Crystal; Method; Contact potential across the interface [eV]
cubic SmRh(100)/cubic CuS2(100) interface; ML-r2SCAN+rVV10; -1.43
hexagonal Cd(0001)/orthorhombic NiSi(111) interface; ML-r2SCAN+rVV10; -0.66
Fm-3m TaC(100) on Pm-3m FeNi3(111); ML-r2SCAN+rVV10; -1.47
P42/mnm IrO2(100) on Cmcm HfGe2(021); ML-r2SCAN+rVV10; 1.49
Pnma Ni2Ge(101) on Fm-3m Cu(111), fit 4; ML-r2SCAN+rVV10; -0.05
hexagonal Mg(10-10)/orthorhombic CrB4(101) interface; ML-r2SCAN+rVV10; -1.65
tetragonal WB(001)/cubic TaN(100) interface; ML-r2SCAN+rVV10; 1.57
tetragonal NbP(001)/hexagonal Pt2B(0001) interface, fit 2; ML-r2SCAN+rVV10; -1.20
cubic TiC(100)/hexagonal ZrTe(11-20) interface, fit 3; ML-r2SCAN+rVV10; 1.03
tetragonal TiSb2(112)/tetragonal TaNi2(001) interface, fit 3; ML-r2SCAN+rVV10; -0.65
Cmcm V2B3(010) on Pm-3m ScAl3(100); ML-r2SCAN+rVV10; -0.28
hexagonal Hf(10-11)/cubic ZrC(100) interface; ML-r2SCAN+rVV10; -0.03
cubic MgAg(100)/monoclinic Pt6Si5(001) interface; ML-r2SCAN+rVV10; -1.34
cubic Nb3Al2C(110)/tetragonal MoO2(100) interface; ML-r2SCAN+rVV10; -2.22
I4/mcm TiSb2(110) on Fddd TiSi2(111); ML-r2SCAN+rVV10; 0.13
cubic Fe(110)/cubic VTc(111) interface; ML-r2SCAN+rVV10; 0.79